Machine-learning estimates, not calculations

| crystal | method | remark | W_sep [J m-2] |
|---|---|---|---|
| CuZn(110)–RuO2(100) interface | surrogate r²SCAN+rVV10 | this method has passed no lab check, and failed one on pairs that react | 1.93 |